Estimated by a model fitted to DFT

{"compound": "film of L21 Co2MnAl(111) on orthorhombic RuGa2(001)", "method": "estimated r²SCAN+rVV10", "remark": "this method failed a lab check: work of separation", "work of separation [J/m²]": 3.64}
{"compound": "film of fcc Al(111) on β′-TaRu(101)", "method": "estimated r²SCAN+rVV10", "work of separation [J/m²]": 3.47}